Compound & Symmetry & Method & Remark & Result \\
\hline
Cs3 K2 Np1 O6 & P2_1, #4 & ML-r2SCAN meta-GGA & - & electron effective mass 43 m0 \\
a-Nd0.5Zr0.5O1.5N0.17/GaSb insulator-semiconductor interface & - & ML-r²SCAN with hybrid band edges & a learned potential made the glass; this method failed a lab check; 4f levels left out & CBM of Nd0.5Zr0.5O1.5N0.17 relative to GaSb 1.93 eV \\
Mn1 O6 V2 Zn1 & C2/c, #15 & ML-r²SCAN+U & - & electron effective mass 5.5 m0 \\
CSnS4 & I222 & ML-r2SCAN meta-GGA & - & electron effective mass 0.84 m0 \\